Machine-learning estimates for known or invented materials (not simulated directly):

ML-DFT-HSE06 run on Hf2CoNi3Te10 in P-4m2 finished: predicted band gap = 0.00 eV